Surrogate-model predictions for materials that may not exist (not first-principles results).

CaPtAl9 [P6_3/mmc] by ML-r2SCAN → energy of formation -0.4 eV/atom